Within ML-r2SCAN, KBiTeS [F-43m, no. 216] is found to have an electronic contribution to the dielectric constant from r2SCAN of 10.
Within ML-r2SCAN, the Na3CeY2Se6(31-1) surface [C2/m, no. 12] is found to have a valence band maximum below the vacuum level of 3.5 eV.
Within ML-r²SCAN+rVV10, P-43m Cu3NbSe4(100) on Fm-3m Au(111), fit 2 (remark: this method failed a lab check) is found to have a W_sep of 1.0 J m⁻².
Within ML-r2SCAN, amorphous SiO2/HfO2 with an oxide layer of Ga, at 3.6×10¹⁴ cations/cm² (remark: a learned potential made the glass; this method failed a lab check; the HfO2 is largely crystalline) is found to have a ΔVt of 0.13 V.
Within ML-r²SCAN+rVV10 with HSE06 band edges, the Cmce Bi2TeO6(010)/Fd-3m ZnAl2O4(100) interface is found to have a valence-band offset (Bi2TeO6 minus ZnAl2O4) of 0.6 eV.
Within ML-r2SCAN, Hf2AsGa [P4/mmm, no. 123] is found to have a bulk modulus B of 126 GPa.
Within ML-r²SCAN+rVV10, Pd(001)/GeO2(100) (rutile type) (remark: this method failed a lab check) is found to have a W_sep of 0.8 J m⁻².
the Ru3Cd(112) surface [I4/mmm, no. 139] was studied in ML-r2SCAN, where its work function φ equals 4.6 eV.